{"formula": "film of tetragonal Sn (110) on orthorhombic Ag3Sn (100)", "xc": "ML-r2SCAN+rVV10", "contact potential [eV]": -0.03}
{"formula": "film of β-Mn-type Mo3Al2C (100) on cubic HfN (100)", "xc": "ML-r2SCAN+rVV10", "contact potential [eV]": 2.08}
{"formula": "film of L21 Co2FeAl (110) on cubic PdCu3 (100), lattice match 2", "xc": "ML-r2SCAN+rVV10", "contact potential [eV]": 0.06}
{"formula": "film of tetragonal MoSi2 (001) on B2 YAg (111)", "xc": "ML-r2SCAN+rVV10", "contact potential [eV]": 1.78}
{"formula": "film of cubic Sr3SnO (110) on rutile IrO2 (100)", "xc": "ML-r2SCAN+rVV10", "contact potential [eV]": -3.48}
{"formula": "film of orthorhombic Ag3Sn (001) on B2 VTc (111)", "xc": "ML-r2SCAN+rVV10", "contact potential [eV]": 0.26}
{"formula": "film of cubic RuAl (100) on fcc Cu (110), lattice match 2", "xc": "ML-r2SCAN+rVV10", "contact potential [eV]": -0.11}
{"formula": "Fm-3m Co2MnAl(111) on P-6m2 WC(10-10)", "xc": "ML-r2SCAN+rVV10", "contact potential [eV]": -1.29}